Output of a DFT surrogate for real and hypothetical materials

ML-HSE run on Ga2Mo3O12 (Pbcn), (100) surface, from the bulk band edges finished: ionization energy = 9.74 eV
ML-HSE run on Cd₂Mg₂Se₃Te (101) surface (C2), from the bulk band edges finished: ionization energy = 6.40 eV